Properties predicted by machine learning for known or invented materials (not simulated directly).

Formula & Space group & Method & Estimated band gap [eV] \\
\hline
RuCuZnP$_{2}$ & C2/m & ML-HSE06 hybrid DFT & 0.00 \\
Zn$_{4}$O$_{3}$S & P2$_{1}$/c & ML-HSE06 hybrid DFT & 2.34 \\
Sr$_{8}$AsN$_{5}$ & C2 & ML-HSE06 hybrid DFT & 0.50 \\
InSn6Se8 & R-3 & ML-HSE06 hybrid DFT & 0.00 \\
RaEuO$_{2}$H$_{2}$I$_{2}$ & Cm & ML-HSE06 hybrid DFT & 2.61 \\
Cu$_{4}$MgSrF$_{16}$ & Cc & ML-HSE06 hybrid DFT & 3.08 \\
AlSbO3 & P-6c2 & ML-HSE06 hybrid DFT & 3.86 \\
Na3Rh2O6 & R-3 & ML-HSE06 hybrid DFT & 0.74 \\
GdIn2O4 & R3m & ML-HSE06 hybrid DFT & 1.05 \\
LiZn4Ga2AgSe8 & I-42m & ML-HSE06 hybrid DFT & 2.10 \\
CuLiAs$_{2}$S$_{4}$ & Pmn2$_{1}$ & ML-DD-RSH-CAM with spin-orbit coupling & 2.11 \\
Cs4(P2)3 & Fdd2 & ML-HSE06 hybrid DFT & 1.40 \\
V$_{2}$TaSc$_{3}$Ge$_{6}$O$_{24}$ & P$\bar{3}$m1 & ML-HSE06 hybrid DFT & 3.32 \\
CaSc4Zr3O13 & P63 & ML-HSE06 hybrid DFT & 5.35 \\
Al$_{2}$CoSe$_{4}$ & P1 & ML-HSE06 hybrid DFT & 2.69 \\
Na3ZrNbSi3O12 & P-1 & ML-HSE06 hybrid DFT & 5.17 \\
Sr$_{3}$Be$_{2}$(HPO$_{4}$)$_{2}$(PO$_{4}$)$_{2}$·4H$_{2}$O & P$\bar{1}$ & ML-HSE06 hybrid DFT & 7.35 \\
SnGe$_{7}$Si$_{16}$S$_{48}$ & P2$_{1}$/c & ML-GW (G0W0@r2SCAN) & 3.63 \\
Al$_{2}$CaTe$_{2}$S$_{2}$ & R$\bar{3}$m & ML-evGW0 & 3.96 \\
ZnPbB$_{2}$O$_{5}$ & C2 & ML-HSE06 hybrid DFT & 4.81 \\
Nb$_{4}$Ta$_{2}$Se$_{3}$ & P2$_{1}$ & ML-HSE06 hybrid DFT & 0.00 \\
C$_{14}$H$_{8}$AuFeN$_{7}$ & C2/m & ML-HSE06 hybrid DFT & 3.01 \\
Mg2AuScO4 & P4/mmm & ML-HSE06 hybrid DFT & 2.60 \\
CrMgBa$_{2}$N$_{4}$ & Pmmn & ML-HSE06 hybrid DFT & 1.98 \\
Sr$_{2}$Mo & P2$_{1}$/m & ML-HSE06 hybrid DFT & 0.00 \\
In$_{7}$ScO$_{12}$ & R3 & ML-HSE06 hybrid DFT & 3.17 \\
SnLiF$_{5}$ & C2/c & ML-HSE06 hybrid DFT & 7.13 \\
Ga$_{2}$MnS$_{4}$ & Pm & ML-HSE06 hybrid DFT & 2.37 \\
SnSi7C8 & P3m1 & ML-HSE06 hybrid DFT & 2.66 \\
Zn2Bi2Te5 & I-4m2 & ML-HSE06 hybrid DFT & 0.73 \\
CrMgSe$_{4}$ & Pnma & ML-GW (G0W0@r2SCAN) & 1.05 \\
Zn6Cd3NiTe2O12 & P-1 & ML-evGW0 & 1.97 \\